Approximate values: calculated results with some random noise added.

Checked the approximate HSE06 E(+2/+1) - E_VBM for Al incorporated on the Zr sublattice neighboring H in an interstitial position in m-ZrO2 (remark: the host may rearrange around Al_Zr–H_i(+2)) and got 0.03 eV.
The entry for Si-site Sn at the junction of amorphous Ti0.50Si0.50 with Si (sample no. 10, layer 1, site no. 2, local environment: 2 Ti, 2 Si) records the approximate HSE06 (Ansatz, unrelaxed, k points: 2, spin orbit: False) ΔΦ_Bn as about 0.0 eV.
The pairing energy (energy released on pairing) for Fermi energy at mid-gap for F incorporated on the O sublattice neighboring Si incorporated on the Zn sublattice in wurtzite ZnO (P6_3mc, hexagonal), according to approximate HSE06, is -1.79 eV.
For a system consisting of crystalline Nb3Rh on amorphous ZrO2 with 2 O/nm² between them (remark: a learned potential made the glass), the approximate r²SCAN unrelaxed work of separation is about 4.08 J/m².
If approximate r²SCAN with HSE06 band edges is used for YGa2 on Si(110) (remark: this method failed its lab check), the resulting p-SBH is about 1.0 eV.
This section concerns vacancy-assisted diffusion of substitutional N on C sites in 4H-SiC (2+ charge state, unpaired electrons: 1), whose upper-bound migration barrier for 3D percolation in approximate r²SCAN is about 5.0 eV.
The E_CBM - E(-2/-4) for Mg incorporated on the Hf sublattice neighboring Mg incorporated on the Hf sublattice in monoclinic HfO2 (remark: Mg_Hf–Mg_Hf(-4) may not be converged), according to approximate HSE06, is about 4.0 eV.
Using approximate HSE06, we find that the barrier to migration along the (0 0 1) plane for interstitial Co diffusion in tetragonal SnO (1+ charge state, unpaired electrons: 2) is 0.5 eV.
We consider Fm-3m Al(111) on R-3m As(0001), for which the approximate r²SCAN+rVV10 work of separation W_sep is about 0.85 J/m².
The predicted upper-bound migration barrier for 3D percolation for vacancy-assisted diffusion of substitutional N on As sites in ordered zinc-blende In0.5Ga0.5As (1+ charge state), using approximate r²SCAN, is about 3.26 eV.
Within the approximate r²SCAN approximation, the interfacial segregation energy (Ge bulk reference) for tellurium substituted for germanium or silicon at the interface of Ge grown on Si(001) (1.69 × 10¹⁴ atoms per square centimeter) takes the value about -0.12 eV.
At the approximate r²SCAN (VASP, relaxed, spin orbit: False) level, the ΔΦ_Bn for Ge-site In at the junction of amorphous Ni0.50Ge0.50 with Ge (sample no. 2, layer 2, site no. 4, local environment: 1 Ni, 4 Ge) is 0.3 eV.
System: Ni5Ge3(100) [C2] deposited on Ba2SnO4(001) [I4/mmm] (remark: this method failed a lab check: work of separation); functional: approximate r²SCAN+rVV10; work of separation W_sep: about 1.22 J/m².
For Cl on Te's site next to In on Cd's site in zinc-blende CdTe (F-43m), the pairing energy (energy released on pairing) for (Cl_Te–In_Cd)^{+2} formed from Cl_Te^{+1} + In_Cd^{+1} expected from approximate r²SCAN is -0.50 eV.
